Estimates for ideal, clean interfaces

## Pm$\bar{3}$m ScAl$_{3}$(100)/P6$_{3}$/mmc Nb$_{4}$AlC$_{3}$(0001)
ML-estimated r2SCAN+rVV10 results
ideal work of separation (W$_{sep}$): 3.9 J/m^2

## I4/mcm Ta2Ni(101) on Pm-3n Mo3Ge(100)
ML-estimated r2SCAN+rVV10 results
ideal work of separation (W$_{sep}$): 5.38 J/m^2

## Fm$\bar{3}$m PbF$_{2}$(111)/P$\bar{4}$2$_{1}$m BaS$_{3}$(100)
ML-estimated r2SCAN+rVV10 results
ideal work of separation (W$_{sep}$): 0.67 J/m^2

## Pm$\bar{3}$m TmAu(110)/I4/mmm NbGa$_{3}$(101)
ML-estimated r2SCAN+rVV10 results
ideal work of separation (W$_{sep}$): 2.6 J/m^2

## P6/mmm TaB$_{2}$(10$\bar{1}$1)/Pbca ZnSb(010)
ML-estimated r2SCAN+rVV10 results
remark: this method failed a lab check: work of separation
ideal work of separation (W$_{sep}$): 1.33 J/m^2

## Pm$\bar{3}$m TbZn(100)/Pnma Ir$_{2}$Si(010)
ML-estimated r2SCAN+rVV10 results
ideal work of separation (W$_{sep}$): 4.33 J/m^2

## P6$_{3}$/mmc Zr(0001)/Fm$\bar{3}$m Ag(111)
ML-estimated r2SCAN+rVV10 results
ideal work of separation (W$_{sep}$): 2.82 J/m^2

## Ca(111) on Zr-ended SrZrO3(010) (orthorhombic perovskite structure)
ML-estimated r2SCAN+rVV10 results
remark: this method failed a lab check: a work of adhesion's change between two substrates
separation work: 1.2 J/m^2